Calculated results with some random noise added

crystal  space group  system  functional  remark  result
β-Ga2O3  -  substitutional Li on the Ga site in the first coordination shell of one N atom in place of a host O atom  approximate HSE06  -  binding energy of the +3 complex 4.57 eV
bixbyite In2O3  Ia-3  nearest-neighbour pair of a single Al atom replacing In and the Zr-on-In substitution  approximate HSE06  -  complex binding energy with E_F at the conduction band's bottom -0.16 eV
zinc-blende InP  -  P on the In sublattice immediately neighbouring Si at a site normally held by In  approximate HSE06  -  binding energy evaluated at the conduction band's bottom 0.42 eV
silicon  -  complex of a C atom occupying a Si site and N at a Si site  approximate HSE06  -  energy released by the reaction C_Si(0) + N_Si(0) → C_Si–N_Si(0) 0.35 eV
cubic GaSb  -  substitutional Te on the Sb site adjacent to an empty Sb lattice site  approximate HSE06  Te_Sb–v_Sb can rearrange into a lower defect; v_Sb(-1) can rearrange into a lower defect; v_Sb can rearrange into a lower defect  binding energy when E_F lies at the conduction band's bottom 1.12 eV
4H-SiC  P63mc  one Ti atom in place of a host Si atom directly beside Al at a site normally held by Si  approximate HSE06  a level of Al_Si(0) may be missing  neutral binding energy -0.41 eV
2H-WS2  -  substitutional O on the S site and the Cl_S substitutional defect on neighbouring sites  approximate HSE06  -  E_B (neutral) -0.12 eV
rutile SnO2  P42/mnm  Ga on Sn's site next to In on Sn's site  approximate HSE06  the host may rearrange around Ga_Sn–In_Sn(0)  complex binding energy for total charge 0 0.4 eV